Machine-learning estimates for materials that may not exist.

| Crystal | Functional | Remark | Separation work [J/m^2] |
|---|---|---|---|
| Au(100) on MgF2(110), fit 2 | ML-r2SCAN+rVV10 | this method failed a lab check | 0.44 |
| Fm-3m Al(111) on F-43m AlAs(100) | ML-r2SCAN+rVV10 | this method failed a lab check | 1.25 |
| ZrRh3(110) on InP(100), fit 2 | ML-r2SCAN+rVV10 | this method failed a lab check | 3.77 |
| TiSi(110) on Co2B(211) | ML-r2SCAN+rVV10 | this method failed a lab check | 3.84 |
| ZrGe2(021) on TeO3(01-12) | ML-r2SCAN+rVV10 | this method failed a lab check | 4.19 |
| Fdd2 Sr3As4(010) on P63/mmc MoS2(0001) | ML-r2SCAN+rVV10 | this method failed a lab check | 0.43 |
| VB2(10-12) on InGaSb2(100) [zincblende (110)] | ML-r2SCAN+rVV10 | this method failed a lab check | 2.23 |
| TaNi3(001) on Cu(100), fit 4 | ML-r2SCAN+rVV10 | this method failed a lab check | 3.88 |
| HfS2(0001) on AlN(10-10) | ML-r2SCAN+rVV10 | this method failed a lab check | 0.51 |
| Ti5Al2C3(0001) on BiOF(001) | ML-r2SCAN+rVV10 | this method failed a lab check | 2.88 |
| LiF(100) on SrCuAs(10-10) | ML-r2SCAN+rVV10 | this method failed a lab check | 0.30 |
| LiCl(100) on CdGeAs2(101) | ML-r2SCAN+rVV10 | this method failed a lab check | 0.19 |